Estimates, from a fitted model

Columns: ML-estimated Debye temperature θ_D [kelvin]; ML-estimated formation energy [eV/atom]; ML-estimated melting point [kelvin]
Pb₀.₀₄Ca₁.₉₆CuO₃, 520, -2.44, 2100
Zr₀.₉V₀.₁B₂, 900, -1.01, 3200
Y₀.₈₂Er₀.₁₈Fe₂, 330, -0.11, 1500
Pt₃Rh₅, 390, -0.01, 2100
CeBiTe, 190, -1.25, 1700
Pt5GeAs, 230, -0.33, 1400
Mg₆Zn₅Sn, 310, -0.16, 830
Sr₃B₆Ni₈ (Fmmm), 450, -0.33, 1600
Li₃Zn₂BrO₆, 410, -1.54, 1100
LaRh₄Mg₁₂ (Im-3), 320, -0.33, 1100
CeIr₂Zr₂, 180, -0.81, 1800
Hf₄Pd₂O, 180, -1.27, 1900
MnSi2Mo, 600, -0.40, 1800
LaAgSi₂, 370, -0.55, 1500
Mo0.89Ta0.11, 430, -0.08, 2800
Ba₃GaSb₃, 180, -1.03, 1300
KNi₂As₂, 210, -0.43, 1200
GeO, 380, -1.41, 1000
Nb₀.₈₈Mo₀.₁₂, 270, -0.05, 2500
Co2SnSe2, 250, -0.31, 1100
Co0.93Mn0.15Ge (P213), 410, -0.20, 1200
Te₇P₄, 160, 0.05, 630
TaAl2, 420, -0.27, 2000
SrAl2Au2 (P4/nmm), 220, -0.65, 1400
ScAgSi, 420, -0.59, 1700
NdCu₃B₂, 400, -0.28, 1500
Sr₂MnO₂Ni₁.₅S₁.₉₂Se₀.₀₈, 280, -1.89, 1600
Cu0.012Li0.288TaS2, 260, -1.27, 1700
Ce4OsCd, 160, -0.28, 1000
InOGe, 280, -1.03, 1100
Nb₀.₄₆Ta₀.₅₄, 250, -0.05, 2900
Ta₁₅Mo₉Pd, 300, -0.17, 2500